# Values estimated by a neural network for possibly hypothetical materials (not first-principles results)

When SnScCuTeSe₂ (space group Cmcm) is calculated with ML-r²SCAN, the predicted band gap is 0.57 eV.